Values estimated by a neural network for possibly hypothetical materials

With ML-HSE06 hybrid DFT, we obtain for a Cu vacancy in YCuSc$_4$S$_8$ in P2/m (remark: further charges may be stable) an E(0/-) - E$_{VBM}$ of 0.06 eV.
Calculations on 1L-MoSi$_2$N$_4$ on a Pt$_3$Sn (111) electrode with ML-r²SCAN+rVV10 with HSE06 band edges (remark: this method failed a lab check) yield an n-SBH of 0.95 eV.
Calculations on TeBrO3F5 in P21/c with ML-r²SCAN+rVV10 yield a hole mass of 12.5 m_0.
Calculations on melt-quenched amorphous Ni$_{56}$Si$_{44}$ (at.%, ρ = 2.225 g/cm³) with ML-r²SCAN+rVV10 (remark: a learned potential made the glass) yield a formation energy per atom of -0.25 eV per atom.